Predictions of a model fitted to DFT for real and hypothetical materials (not simulated directly).

Ta2V3Al (space group #166) by ML-r2SCAN -> reflectance at 633 nm 58.3 %
Hf2VZnN (space group #156) by ML-r2SCAN -> reflectance at 633 nm 52.3 %
LaRuIrSi2 (space group #119) by ML-r2SCAN -> reflectance at 633 nm 44.5 %
YSrPd3P3 (space group #71) by ML-r2SCAN -> reflectance at 633 nm 40.2 %
LiBa2Bi (space group #225) by ML-r2SCAN -> reflectance at 633 nm 31.0 %
Ca2Ni2Ba3 (space group #12) by ML-r2SCAN -> reflectance at 633 nm 53.2 %
SrCaIr2Si2 (space group #99) by ML-r2SCAN -> reflectance at 633 nm 48.2 %
Mg3Zn5 (space group Cmmm) by ML-r2SCAN -> reflectance at 633 nm 87.4 %